N migration by the vacancy mechanism in C11H8FeN4O7 (space group P-1) (charge: 2, path: the easiest) was studied in ML-HSE06 on a learned potential's paths, where its diffusion barrier equals 1.26 eV.

Ca2NC (space group C2/m) was studied in ML-r²SCAN+rVV10, where its shear modulus μ equals 20.4 GPa.